Note: every value here is a machine-learned estimate of the named method's result; none was calculated or measured. Some random noise has been added.

Within ML-predicted HSE06, the E_b for neutral pair from neutral constituents (positive = bound) for H on Ge's site next to interstitial Au in diamond-cubic Ge (Fd-3m) comes to 2.7 eV.
If you need the solute segregation energy (energy with the dopant at its preferred interface site less that with it in the semiconductor) for one C atom in place of a host Si atom at the Si(110) face beneath a layer of NiSi2 (remark: an idealized interface), ML-predicted r²SCAN gives about -0.01 eV.
If ML-predicted HSE06 is used for interstitial H adjacent to interstitial Ru in zinc blende GaSb (F-43m, #216), the resulting binding energy for neutral defects (positive means attraction) is 1.63 eV.
As for the Re(0001)/AlN(11-20) (wurtzite type) stack with a sheet density of 8.7e14 B atoms per cm² between the layers (remark: not checked against measurements), the relaxed film-substrate work of separation with ML-predicted r²SCAN comes out at 3.3 J m-2.
ML-predicted HSE06 puts the E$_{b}$ for neutral defects (energy cost of separating the pair) for a sulfur–silver defect pair (S$_\text{O}$–Ag$_\text{La}$) in rhombohedral perovskite LaAlO$_{3}$ at 1.30 eV.
The short answer is that the ML-predicted HSE06 binding energy Eb (neutral defects, energy released on pairing) for the B-Cr pair (B_i–Cr_i) in zircon-type ZrSiO4 is 0.97 eV.
Question: For the defect in diamond cubic Si made by adding one Ru atom in an interstitial position to the vacancy-centred N2V cluster, what is the interstitial binding energy (relative to the existing neutral cluster and a distant neutral interstitial, positive if bound) in ML-predicted HSE06? Answer: about 2.28 eV.
Q: What is the ML-predicted HSE06 cumulative binding energy for a vacant site bordered by two Se and one Ga in substitutional positions in diamond-cubic Ge (remark: all defects neutral)? A: about 5.02 eV.
In this work, the pair binding energy (energy released on pairing) for neutral pair from neutral constituents for the selenium–carbon complex (SeSi–CGe) in zinc blende SiGe (F-43m, #216, an ordered alloy) at the ML-predicted HSE06 level is 0.8 eV.
For the Mo interstitial paired with Te on the O site (Mo(i)–Te(O)) in monoclinic hafnium dioxide, the ML-predicted HSE06 pairing energy (energy cost of separating the pair) for neutral defects is about 0.8 eV.
[ML-predicted r²SCAN] The interface segregation energy for a single C interstitial in the interfacial region of amorphous TiO2/Si(100) (remark: an idealized interface; a learned potential made the glass) is -3.09 eV.
Going by ML-predicted r²SCAN, the solute segregation energy (energy with the dopant at its preferred interface site less that with it in the semiconductor) for Te on the Si sublattice at the boundary between SiGe(100) and a film of Ta2Si (remark: an idealized interface) should be -1.95 eV.
The value we adopt for the ML-predicted HSE06 total cluster binding energy of the Sb3SnV cluster in diamond cubic Si (Fd-3m) (remark: all defects neutral) is 5.3 eV.
The ML-predicted HSE06 value of the association energy (neutral defects, positive if bound) for a Pd–Ru defect pair (Pd_Ge–Ru_i) in zinc blende Si0.5Ge0.5 (an ordered alloy) is 1.6 eV.
With the ML-predicted HSE06 functional, the pairing energy (> 0 is attractive) for neutral defects for the hydrogen interstitial adjacent to the hydrogen interstitial (H_i–H_i) in cubic scandium oxide (#206) works out to 1.30 eV.
Modelling one In atom in place of a host Ge atom at the C49-TiSi2/Ge(110) interface (remark: an idealized interface) with ML-predicted r²SCAN, one finds that the solute segregation energy (energy with the dopant at its preferred interface site less that with it in the semiconductor) is about -0.45 eV.
The interfacial dopant segregation energy obtained with ML-predicted r²SCAN for an extra Ni atom between lattice sites at the interface between LaSn3 and Si(100) (remark: an idealized interface) is -1.44 eV.
